Machine-learning estimates, not calculations

With surrogate r²SCAN+rVV10, we obtain for rhombohedral Sb$_2$Te$_2$Se (0001) deposited on trigonal SnS$_2$ (0001) a work of separation of 0.24 J/m².